formula & space group & method & modulus of rigidity [GPa] \\
\hline
Ca8NiPd2 & #8 & ML-r2SCAN & 12 \\
Pd2ThO4 & #88 & ML-r2SCAN & 56 \\
Y4Mg2MnFeO10 & #6 & ML-r²SCAN+U & 68 \\
NaLi2Mg7GaO10 & #225 & ML-LDA & 117 \\